Machine-learning estimates for real and hypothetical materials.

Calculations on the Sb(0001)/single-layer WS<sub>2</sub> junction with ML-r²SCAN+rVV10 with HSE06 band edges (remark: this method failed a lab check) yield an electron barrier of 0.40 eV.
Calculations on the NiSi<sub>2</sub>(110)/single-layer MoSe<sub>2</sub> junction with ML-r²SCAN+rVV10 with HSE06 band edges (remark: this method failed a lab check) yield an electron barrier of 0.99 eV.
With ML-r²SCAN+rVV10 with HSE06 band edges, we obtain for the Rh(111)/single-layer ZrNCl junction (remark: this method failed a lab check) an electron barrier of 0.25 eV.
Calculations on monolayer PtTe2 on Rh(110) with ML-r²SCAN+rVV10 with HSE06 band edges (remark: this method failed a lab check) yield an electron barrier of 1.03 eV.
With ML-r²SCAN+rVV10 with HSE06 band edges, we obtain for the Pb(100)/single-layer ZrNCl junction (remark: this method failed a lab check) an electron barrier of 0.17 eV.
Calculations on the Pt<sub>3</sub>Sn(111)/single-layer SnSe junction with ML-r²SCAN+rVV10 with HSE06 band edges (remark: this method failed a lab check) yield an electron barrier of 0.91 eV.
With ML-r²SCAN+rVV10 with HSE06 band edges, we obtain for the Pb(111)/single-layer SnSe junction (remark: this method failed a lab check) an electron barrier of 0.59 eV.
Calculations on the Co(0001)/single-layer WSSe (S side down) junction with ML-r²SCAN+rVV10 with HSE06 band edges (remark: this method failed a lab check) yield an electron barrier of 0.58 eV.
Calculations on the Cd(0001)/single-layer SnSe<sub>2</sub> junction with ML-r²SCAN+rVV10 with HSE06 band edges (remark: this method failed a lab check) yield an electron barrier of 0.02 eV.
Calculations on monolayer BiOCl on TiSe2 with ML-r²SCAN+rVV10 with HSE06 band edges (remark: this method failed a lab check) yield an electron barrier of 0.79 eV.
Calculations on the HfTe<sub>2</sub>/single-layer SnO junction with ML-r²SCAN+rVV10 with HSE06 band edges (remark: this method failed a lab check) yield an electron barrier of 2.63 eV.
With ML-r²SCAN+rVV10 with HSE06 band edges, we obtain for the AuAl<sub>2</sub>(111)/single-layer antimonene junction (remark: this method failed a lab check) an electron barrier of 0.73 eV.
With ML-r²SCAN+rVV10 with HSE06 band edges, we obtain for monolayer GeS on Rh(110) (remark: this method failed a lab check) an electron barrier of 0.98 eV.
Calculations on the Pd(111)/single-layer TiS<sub>3</sub> junction with ML-r²SCAN+rVV10 with HSE06 band edges (remark: this method failed a lab check) yield an electron barrier of 0.33 eV.
With ML-r²SCAN+rVV10 with HSE06 band edges, we obtain for the ZrSiTe/single-layer SnSe junction (remark: this method failed a lab check) an electron barrier of 1.42 eV.
Calculations on monolayer α-In2Se3 (octahedral In down) on ZrSiS with ML-r²SCAN+rVV10 with HSE06 band edges (remark: this method failed a lab check) yield an electron barrier of -0.18 eV.
Calculations on monolayer SnSe2 on Sn(101) with ML-r²SCAN+rVV10 with HSE06 band edges (remark: this method failed a lab check) yield an electron barrier of 0.05 eV.
With ML-r²SCAN+rVV10 with HSE06 band edges, we obtain for the Cu<sub>3</sub>Au(111)/single-layer MoSSe (S side down) junction (remark: this method failed a lab check) an electron barrier of 0.39 eV.
With ML-r²SCAN+rVV10 with HSE06 band edges, we obtain for monolayer MoTe2 on Pt(110) (remark: this method failed a lab check) an electron barrier of 0.81 eV.
With ML-r²SCAN+rVV10 with HSE06 band edges, we obtain for monolayer SnSe2 on Hf(0001) (remark: this method failed a lab check) an electron barrier of 0.60 eV.
Calculations on the RuAl(110)/single-layer MoS<sub>2</sub> junction with ML-r²SCAN+rVV10 with HSE06 band edges (remark: this method failed a lab check) yield an electron barrier of 0.79 eV.
Calculations on monolayer WSe2 on ZrSiS with ML-r²SCAN+rVV10 with HSE06 band edges (remark: this method failed a lab check) yield an electron barrier of 1.35 eV.
Calculations on the Fe(110)/single-layer InSe junction with ML-r²SCAN+rVV10 with HSE06 band edges (remark: this method failed a lab check) yield an electron barrier of 0.65 eV.
With ML-r²SCAN+rVV10 with HSE06 band edges, we obtain for the HfSiS/single-layer GeS junction (remark: this method failed a lab check) an electron barrier of 1.54 eV.
With ML-r²SCAN+rVV10 with HSE06 band edges, we obtain for the Re(0001)/single-layer PtSe<sub>2</sub> junction (remark: this method failed a lab check) an electron barrier of 1.05 eV.
Calculations on the PdBi<sub>2</sub>/single-layer SnO junction with ML-r²SCAN+rVV10 with HSE06 band edges (remark: this method failed a lab check) yield an electron barrier of 1.54 eV.
With ML-r²SCAN+rVV10 with HSE06 band edges, we obtain for the ZrSiTe/single-layer ZrSe<sub>2</sub> junction (remark: this method failed a lab check) an electron barrier of 0.28 eV.
Calculations on the VS<sub>2</sub>/single-layer MoS<sub>2</sub> junction with ML-r²SCAN+rVV10 with HSE06 band edges (remark: this method failed a lab check) yield an electron barrier of 1.34 eV.
With ML-r²SCAN+rVV10 with HSE06 band edges, we obtain for monolayer ZrSe2 on Ta(100) (remark: this method failed a lab check) an electron barrier of 0.45 eV.
Calculations on monolayer InSe on Pt3Sn(111) with ML-r²SCAN+rVV10 with HSE06 band edges (remark: this method failed a lab check) yield an electron barrier of 0.63 eV.
With ML-r²SCAN+rVV10 with HSE06 band edges, we obtain for the Sn(101)/single-layer GaS junction (remark: this method failed a lab check) an electron barrier of 0.62 eV.
Calculations on monolayer MoSi2N4 on VN(100) with ML-r²SCAN+rVV10 with HSE06 band edges (remark: this method failed a lab check) yield an electron barrier of 0.17 eV.